LaFeNi8Ge4(010) [Fmm2]
functional: ML-r2SCAN
surface formation energy: 1.6 J/m2

C5H6ClN3O2 [P-1]
functional: ML-DD-RSH-CAM with spin-orbit coupling
predicted E_gap: 5.7 eV

I-doped Ru at 600 K
functional: ML-r2SCAN
free energy of grain boundary segregation: -1.4 eV

Ta0.66Hf0.34O2.33 glass
functional: ML-r²SCAN+rVV10
remark: a learned potential made the glass
modulus of elasticity in tension: 106 GPa

amorphous Ta54Sr46 oxide
functional: ML-r2SCAN
remark: a learned potential made the glass
ε_s: 14

Li6Y3Nb2W3Br3O18(100) [Pmn21]
functional: ML-r2SCAN
valence band maximum below the vacuum level: 3.8 eV

Zr4Ta2Ge3C3 [C2/c]
functional: ML-r2SCAN
heat of formation: -0.8 eV atom⁻¹

Pb2ZnO2Cl2 [C2/m]
functional: ML-r²SCAN+rVV10
bulk modulus B_0: 42 GPa

SrAs2 [P21/c], Sn on the As site (Sn_As)
functional: ML-r²SCAN with HSE06 band edges
remark: further charges may be stable
(0/-) charge transition level above the VBM: 0.4 eV

ordered NiSn0.25Si1.75 [P-43m]
functional: ML-PBEsol
bulk modulus B_0: 150 GPa

film of V(110) on TaSi2(10−11) (C40 type)
functional: ML-r²SCAN+rVV10
remark: this method failed a lab check
interfacial work of separation: 4.5 J/m2

Sr2LuBiO6 [Pnma]
functional: ML-r2SCAN
shear modulus: 71 GPa

K2Mn3Nb30Cu5 [P-3]
functional: ML-r2SCAN
unscreened plasma frequency: 2.6 eV

BaNdAl3O7 [Cmm2]
functional: ML-r²SCAN, quasi-harmonic to first order
mean linear thermal expansion coefficient at 300 K from r2SCAN: 6 ppm/K

Ho2Mn4Al2Ga [P4/m]
functional: ML-r2SCAN
heat of formation: -0.3 eV atom⁻¹

AgGePS [Pca21], (100) surface
functional: ML-r²SCAN+rVV10
valence band maximum below the vacuum level: 5.6 eV